Neural-network predictions for known or invented materials (not first-principles results)

With ML-r2SCAN+rVV10 with HSE06 band edges, we obtain for monolayer α-In2Se3 (tetrahedral In down) on NbS2 (remark: this method failed a lab check) an electron barrier height of 1.38 eV.